Output of a DFT surrogate for known or invented materials (not simulated directly):

compound & symmetry & system & theory & remark & VBM depth below vacuum [eV] \\
\hline
CdP2 & Pna21 & (010) surface & ML-DFT-r2SCAN & - & 4.9 \\
In3FeRh4O12 & P1 & (110) surface & ML-DFT-r2SCAN & - & 4.9 \\
AgVO$_{3}$ (100) & Cm, No. 8 & - & ML-r²SCAN+rVV10 & - & 6.8 \\
Ga2TiO5 & C2/c & (001) surface & ML-r²SCAN+rVV10 & - & 7.4 \\
SiSe$_{2}$ (110) & I$\bar{4}$3m, No. 217 & - & ML-DFT-r2SCAN & - & 6.1 \\
LiWGa$_{26}$P$_{26}$ (110) & F$\bar{4}$3m, No. 216 & - & ML-r²SCAN+rVV10 & - & 5.1 \\
LaNiBi (100) & F$\bar{4}$3m, No. 216 & - & ML-r²SCAN+rVV10 & - & 3.6 \\
Rb9MgSb8Cl7 & P-42m & (001) surface & ML-r²SCAN+rVV10 & - & 3.4 \\
YGaO$_{3}$ (121) & Pnma, No. 62 & - & ML-r²SCAN+rVV10 & - & 6.7 \\
β-CsPbI$_{3}$ (100) & - & - & ML-r²SCAN+rVV10 & - & 5.9 \\
GeO$_{2}$ (120) & Pna2$_{1}$, No. 33 & - & ML-DFT-r2SCAN & - & 8.0 \\
Zn3Te2O & P3m1 & (11-20) surface & ML-r²SCAN+rVV10 & - & 5.3 \\
Ba$_{3}$ZnS$_{7}$ (310) & Pc, No. 7 & - & ML-r²SCAN+rVV10 & - & 4.4 \\
LiBiSe$_{2}$ (302) & P4$_{1}$2$_{1}$2, No. 92 & - & ML-r²SCAN+rVV10 & - & 5.2 \\
TmBiPo$_{3}$ (0001) & R3m, No. 160 & - & ML-r²SCAN+rVV10 & 4f levels left out & 5.1 \\
SrMg2Sb2 & P-3m1 & (01-11) surface & ML-DFT-r2SCAN & - & 4.1 \\
Li2MgBr4 & Cmmm & (111) surface & ML-DFT-r2SCAN & - & 7.2 \\
SrMg$_{2}$F$_{6}$ (10$\bar{1}$1) & P$\bar{3}$1m, No. 162 & - & ML-DFT-r2SCAN & - & 8.6 \\
BaZnSb2O5 & P-1 & (1-11) surface & ML-DFT-r2SCAN & - & 5.3 \\
SrV4S11 & Cmc21 & (110) surface & ML-r²SCAN+U & - & 5.8 \\
ScO$_{2}$ (111) & I4$_{1}$/amd, No. 141 & - & ML-DFT-r2SCAN & - & 6.1 \\
CaY2F8 & C2/m & (20-1) surface & ML-DFT-r2SCAN & - & 9.2 \\
ZnZrN$_{2}$ (10$\bar{1}$4) & R$\bar{3}$m, No. 166 & - & ML-DFT-PBEsol & - & 4.2 \\
Ca$_{2}$TiO$_{4}$ (100) & Fmm2, No. 42 & - & ML-DFT-PBEsol & - & 4.5 \\